# Properties predicted by machine learning for real and hypothetical materials (not simulated directly)

Calculations on the (10-10) HfO surface [P6<sub>3</sub>/mmc, hexagonal] with an ML model of the study of adsorption in HSE06 (starting from r2SCAN's structures) yield a HSE06 adsorption energy of H of -1.08 eV.
Calculations on the (110) SnPtY surface [P2<sub>1</sub>3, cubic] with ML-RPBE yield a RPBE adsorption energy of H of -0.33 eV.
With ML-RPBE, we obtain for the (01-12) Ga<sub>3</sub>V<sub>6</sub>Ce<sub>2</sub>Si<sub>10</sub> surface [R-3, rhombohedral] a RPBE-calculated adsorption energy E<sub>ads</sub> for CO of -1.59 eV.
With ML-RPBE, we obtain for a (114)-oriented surface of tetragonal TbPt2Si3 [I4/mmm] a RPBE adsorption energy of O of -1.44 eV.
Calculations on the (110) Mn<sub>3</sub>B<sub>4</sub> surface [Immm, orthorhombic] with ML-RPBE yield a RPBE-calculated adsorption energy E<sub>ads</sub> for CO of -1.09 eV.
With ML-RPBE, we obtain for the (211) Ag<sub>2</sub>Sc<sub>7</sub>Te<sub>2</sub> surface [Imm2, orthorhombic] a RPBE adsorption energy of H of -1.04 eV.
With ML-RPBE, we obtain for the (100) ordered FeSb<sub>0.25</sub>As<sub>0.75</sub> surface [Pc, monoclinic] a RPBE adsorption energy of Cl of -0.54 eV.
Calculations on the (111) SnGa<sub>3</sub> surface [Pm-3m, cubic] with ML-RPBE yield a RPBE adsorption energy of N of 0.83 eV.
Calculations on the (10-10) TiLaGe<sub>3</sub> surface [P6<sub>3</sub>/mmc, hexagonal] with ML-RPBE yield a RPBE-calculated adsorption energy E<sub>ads</sub> for CO of -0.67 eV.
With an ML model of the study of adsorption in HSE06 (starting from r2SCAN's structures), we obtain for the (001) CoHf<sub>3</sub>N surface [Cmcm, orthorhombic] a HSE06 adsorption energy of O of -3.40 eV.
With ML-DFT-r2SCAN, we obtain for the (001) surface of BiVSe [P4/nmm] a DFT-r2SCAN CO adsorption energy of -0.16 eV.
Calculations on the (011) FeGe surface [Pnma, orthorhombic] with ML-RPBE yield a RPBE adsorption energy of H of -0.18 eV.
With ML-RPBE, we obtain for the (01-11) Hg<sub>3</sub>TmCs<sub>8</sub> surface [P-3m1, trigonal] a RPBE adsorption energy of H of -0.19 eV.
Calculations on the (100) surface of GaPt5Te [P4/mmm] with an ML model of the study of adsorption in HSE06+D4 (starting from r2SCAN's structures) yield a hydrogen adsorption energy E<sub>ads</sub> at the HSE06-D4 level of -0.81 eV.
With an ML model of the study of adsorption in HSE06+D4 (starting from r2SCAN's structures), we obtain for the (101) surface of ScFeSi [Pnma] a sulfur adsorption energy E<sub>ads</sub> at the HSE06-D4 level of -3.26 eV.
Calculations on the (010) surface of TiSi [P21] with ML-RPBE yield a RPBE-calculated adsorption energy E<sub>ads</sub> for CO of -1.26 eV.
Calculations on the (112) Nb<sub>5</sub>N<sub>4</sub> surface [I4/mmm, tetragonal] with ML-RPBE yield a RPBE adsorption energy of H of -0.64 eV.
Calculations on the (110) W<sub>4</sub>Ge<sub>3</sub> surface [P4/nmm, tetragonal] with ML-RPBE yield a RPBE-calculated adsorption energy E<sub>ads</sub> for CH<sub>3</sub> of 0.38 eV.
Calculations on the (11-1) V<sub>3</sub>ZrHf surface [P2/c, monoclinic] with ML-RPBE yield a RPBE-calculated adsorption energy E<sub>ads</sub> for OH of -2.13 eV.
Calculations on the (001) InSbS<sub>4</sub> surface [P2/m, monoclinic] with ML-DFT-r2SCAN yield a DFT-r2SCAN CO adsorption energy of -0.28 eV.
With an ML model of the study of adsorption in HSE06 (starting from r2SCAN's structures), we obtain for the (111) GaAuRu surface [F-43m, cubic] a ΔE<sub>ads</sub>(CO) at the HSE06 level of -1.92 eV.
With ML-DFT-r2SCAN, we obtain for the (001) Hf<sub>6</sub>Al<sub>4</sub>SiNi surface [Immm, orthorhombic] a DFT-r2SCAN NH<sub>3</sub> adsorption energy of -1.26 eV.
Calculations on the (10-14) Ga<sub>4</sub>Co<sub>5</sub>Mn surface [R-3m, rhombohedral] with ML-RPBE yield a RPBE-calculated adsorption energy E<sub>ads</sub> for OH of -0.35 eV.
Calculations on the (100) Ir<sub>2</sub>Ta<sub>6</sub>YBa<sub>3</sub> surface [Fd-3m, cubic] with ML-RPBE yield a RPBE adsorption energy of H of -0.66 eV.